Properties predicted by machine learning (not first-principles results).

When a solid solution of oxygen in tungsten at a temperature of 900 K is calculated with ML-DFT-r2SCAN, the free energy of segregation to grain boundaries is -3.11 eV.

We ran ML-DFT-r2SCAN on a solid solution of hydrogen in copper at a temperature of 700 K and found that its free energy of segregation to grain boundaries is -0.20 eV.

We ran ML-DFT-r2SCAN on La in Ag at 800 K and found that its free energy of segregation to grain boundaries is -0.89 eV.

When a solid solution of tungsten in aluminum at a temperature of 800 K is calculated with ML-DFT-r2SCAN, the free energy of segregation to grain boundaries is -0.35 eV.